Estimates, from a fitted model

For each compound: ML-estimated formation enthalpy per atom [eV per atom]; ML-estimated T_m [kelvin]
Sr$_2$S$_{17}$: -0.52 562
LaMo$_5$: 0.09 2117
Cs$_2$NaPrBr$_6$: -2.2 1012
GaSn$_4$: -0.05 460
B$_3$Pd: -0.08 1628
Co$_2$B$_{0.06}$Ti$_{0.94}$Al: -0.58 1820
Na$_2$Sn$_2$GeF$_8$: -2.5 612
Fe$_2$O$_5$: -1.1 1056